Estimates for ideal, clean interfaces

ML-predicted r²SCAN+rVV10 run on HfTe5(010)/Sc5Ge3(0001) interface finished: work of separation = 1.86 J/m2
ML-predicted r²SCAN+rVV10 run on CrO2(101)/TaAs2(20-1) interface finished: work of separation = 1.62 J/m2
ML-predicted r²SCAN+rVV10 run on NdCd(110)/fcc Co(110) interface finished: work of separation = 3.22 J/m2
ML-predicted r²SCAN+rVV10 run on P63/mmc Be(0001) on C2/c Cu6Sn5(110) finished: work of separation = 1.98 J/m2
ML-predicted r²SCAN+rVV10 run on NbGa3(001)/KCl(100) interface (remark: this method failed a lab check: work of separation) finished: work of separation = 0.37 J/m2
ML-predicted r²SCAN+rVV10 run on P4/mmm CuAu(001) on Pm-3m SrMg(100) finished: work of separation = 2.66 J/m2
ML-predicted r²SCAN+rVV10 run on BaPd(010)/HgCdTe2(001) [zincblende (100)] interface (remark: this method failed a lab check: work of separation) finished: work of separation = 1.47 J/m2
ML-predicted r²SCAN+rVV10 run on Y2C(0001)/CoSi(111) interface finished: work of separation = 3.78 J/m2
ML-predicted r²SCAN+rVV10 run on RbCaF3(110)/tetragonal ZrO2(100) interface finished: work of separation = 1.53 J/m2
ML-predicted r²SCAN+rVV10 run on P4/mmm NbIr(101) on I-42d AgInSe2(110) (remark: this method failed a lab check: work of separation) finished: work of separation = 2.11 J/m2
ML-predicted r²SCAN+rVV10 run on Ta(110) bonded to X2 oxyorthosilicate-type Y2SiO5(001) (remark: this method failed a lab check: a work of adhesion's change between two substrates) finished: work of separation = 1.35 J/m2
ML-predicted r²SCAN+rVV10 run on LaPd3(110)/MoP(10-10) interface finished: work of separation = 3 J/m2